{"compound": "orthorhombic RbDyNb₂O₇(110)", "space_group": "#74", "system": "from the bulk band edges", "method": "ML-r²SCAN", "remark": "4f levels left out", "ionization energy [eV]": 5.88}
{"compound": "trigonal KNaCu₆S₄(10-12)", "space_group": "#164", "system": "from the bulk band edges", "method": "ML-r²SCAN", "ionization energy [eV]": 4.43}
{"compound": "orthorhombic PtTa₂O₆(001)", "space_group": "#53", "system": "from the bulk band edges", "method": "ML-HSE", "ionization energy [eV]": 7.14}
{"compound": "rhombohedral NaLuS₂(02-21)", "space_group": "#166", "system": "from the bulk band edges", "method": "ML-HSE", "ionization energy [eV]": 5.79}
{"compound": "monoclinic CuCaF₄(100)", "space_group": "#14", "system": "from the bulk band edges", "method": "ML-HSE", "ionization energy [eV]": 8.97}
{"compound": "tetragonal PaCl₄F(001)", "space_group": "#87", "system": "from the bulk band edges", "method": "ML-HSE", "ionization energy [eV]": 8.98}
{"compound": "tetragonal BaCuTeF(100)", "space_group": "#129", "system": "from the bulk band edges", "method": "ML-r²SCAN", "ionization energy [eV]": 3.32}
{"compound": "cubic Ge₃N₄(111)", "space_group": "#227", "system": "from the bulk band edges", "method": "ML-r²SCAN", "ionization energy [eV]": 6.19}